Surrogate-model predictions

1. low quartz (silica), Fe(i)-B(Si): ML-DFT-HSE06 binding energy (energy released on pairing) for neutral pair from neutral constituents 4.28 eV